Surrogate-model predictions

surrogate HSE06 run on rutile SnO2 (space group P4_2/mnm, No. 136), Be in an interstitial position paired with an Ag dopant on a Sn site finished: binding energy of the complex for (Ag_{Sn}-Be_{i})^{2+} formed from Ag_{Sn}^{0} + Be_{i}^{2+} (energy cost of separating the pair) = 0.77 eV
surrogate r2SCAN run on SrTiO3 (space group I4/mcm), W migration by the interstitial mechanism, tetragonal, charge +2 finished: migration barrier = 1.95 eV
surrogate HSE06 run on bixbyite In2O3 (space group Ia-3), B on In's site next to Fe on In's site finished: binding energy of the complex for (B_{In}-Fe_{In})^{0} formed from B_{In}^{0} + Fe_{In}^{0} (energy cost of separating the pair) = 0.05 eV
ML-HSE06 run on α-Al2O3, Li dopant on an Al site paired with a Ca dopant on an Al site (remark: shallow levels aren't counted) finished: trap level Et − Ev (2-/3-) = 2.53 eV
estimated HSE06 run on cubic diamond (C), Be in an interstitial position paired with substitutional S (remark: shallow levels aren't counted) finished: trap level Et − Ev (2+/1+) = 2.24 eV
ML-HSE06 run on monoclinic HfO2, Y dopant on a Hf site paired with a Se dopant on an O site (remark: shallow levels aren't counted) finished: trap level Et − Ev (3+/1+) = 1.41 eV
ML-predicted HSE06 run on 3C-SiC, C-vacancy-assisted migration of C-site As, doubly positive finished: migration barrier = 5.44 eV
surrogate HSE06 run on monoclinic ZrO2 (space group P21/c), Ba on Zr's site next to interstitial Ni finished: binding energy of the complex for (Ba_{Zr}-Ni_{i})^{0} formed from Ba_{Zr}^{2-} + Ni_{i}^{2+} (energy cost of separating the pair) = 1.29 eV
ML-predicted r2SCAN run on orthorhombic YF3, Au hopping between interstitial positions, singly negative finished: migration barrier = 0.92 eV
estimated HSE06 run on beta-Si3N4, N interstitial paired with a Fe dopant on a Si site (remark: shallow levels aren't counted) finished: trap depth Ec − Et (0/1-) = 3.56 eV
ML-HSE06 run on 2H-MoS2, Ni in an interstitial position paired with a N dopant on a S site (remark: shallow levels aren't counted) finished: trap depth Ec − Et (0/1-) = 0.25 eV
ML-estimated HSE06 run on β-Ga2O3, Si dopant on an O site paired with a Nb dopant on a Ga site (remark: shallow levels aren't counted) finished: trap level Et − Ev (4+/2+) = 1.75 eV